Approximate values: calculated results with some random noise added.

Within approximate r2SCAN (VASP, on a learned potential's structure, cutoff ev: 450, mesh ang: 32), the segregation energy per point defect for a Σ3(112) grain boundary in Cu with C at interstitial sites 1 and 2 comes to 0.07 eV.
In this work, the lowest energy found at a separation of 4.74 Å relative to the nearest-neighbor pair (charge state +3) for a pair made of F on the O site and W on the Hf site in HfZrO4 (No. 7, an ordered alloy) at the approximate r2SCAN meta-GGA level is about -0.15 eV.
Q: What is the approximate r2SCAN meta-GGA ΔE_seg (bulk Ge → interface) for Al_Ge at the GaAs/Ge(001) heterointerface (1.55×10¹⁴ per cm²)? A: about -0.7 eV.
We consider the CdxMg1−xS (x = 0.125)/MgS interface (substrate: GaAs(110)), for which the approximate HSE06 + SOC VBM of the first layer relative to the second layer is about 0.35 eV.
With approximate r2SCAN meta-GGA, the segregation energy per point defect for the Σ3 twist (110) copper grain boundary with an impurity O atom occupying interstice 1 is -0.61 eV.
The short answer is that the approximate dielectric-dependent hybrid + SOC CBM of the second layer relative to the first layer for the LaScO3/SrxPb1−xZrO3 (x = 0.5) interface (substrate: LaScO3(001)) (remark: this method failed a lab check: barrier for electrons) is -1.15 eV.
Next is In migration by the interstitial mechanism in ZnS (F-43m, zinc-blende, charge +1), where approximate HSE06 hybrid DFT puts the energy barrier for three-dimensional migration at about 0.7 eV.
The short answer is that the approximate HSE06 hybrid DFT E_CBM - E(+1/0) for a pair made of F on the O site and a Hf-site vacancy in HfZrO4 (No. 7, an ordered alloy) (remark: F_O–v_Hf(+1) can rearrange into a lower defect; the host may rearrange around F_O–v_Hf(+1); the host may rearrange around F_O–v_Hf(0); F_O–v_Hf can rearrange into a lower defect) is 4.7 eV.
Property: energy barrier for three-dimensional migration; system: interstitial N diffusion in ZrO2 (No. 137, tetragonal, q=+3) (remark: The lowest form's or the saddle's largest moves, in the smaller cell and then in HSE06, add up to over 0.8 Å, so HSE06's value is less sure); approximate HSE06 hybrid DFT value: 0.74 eV.
For a system consisting of a pair made of Zr on the Al site and a N interstitial in wurtzite AlN (No. 186), the approximate HSE06 hybrid DFT association energy for (Zr_Al–N_i)^-2 from Zr_Al^-1 + N_i^-1 (positive = bound) is about 2.85 eV.
Approximate HSE06 hybrid DFT E_CBM - E(0/−1) for Si on the Hf site in monoclinic HfO2 (No. 14): 0.73 eV.
[approximate r2SCAN meta-GGA] The ΔE (substituting for Ga in bulk Al0.5Ga0.5As, relative to the main interface site) for Sn in place of Al or Ga at the interface of Al0.5Ga0.5As on GaAs(001) (1.56×10¹⁴ per cm²) is about 0.0 eV.
We report the approximate HSE06 hybrid DFT association energy for (Nb_W–V_S)^-1 from Nb_W^-1 + V_S^0 (positive = bound) for Nb on W's site next to a vacancy of S in 2H-WS2 (P63/mmc) as about -0.1 eV.
Next is vacancy-mediated Mo diffusion on the Nb sublattice in Nb (No. 229, bcc), where approximate r2SCAN meta-GGA puts the activation energy of diffusion at about 3.78 eV.
Entry for C on O's site next to Ta on Hf's site in HfZrO4 (Pc, an ordered alloy) (remark: the host may rearrange around C_O–Ta_Hf(+7); C_O–Ta_Hf(+7) may not be converged): approximate HSE06 hybrid DFT E(+7/+3) - E_VBM = about 2.39 eV.
The approximate HSE06 hybrid DFT value of the association energy for neutral pair from neutral constituents (positive = bound) for a pair made of C on the P site and Zn on the In site in zinc-blende InP is 0.2 eV.
The approximate HSE06 hybrid DFT functional places the association energy for neutral pair from neutral constituents (positive = bound) for a pair made of substitutional B and substitutional C in alpha-Ge at -0.78 eV.
With approximate r2SCAN meta-GGA, the ΔE_seg (bulk Si → interface) for C_Si at the GaP/Si(001) heterointerface (0.84×10¹⁴ per cm²) is about -0.44 eV.
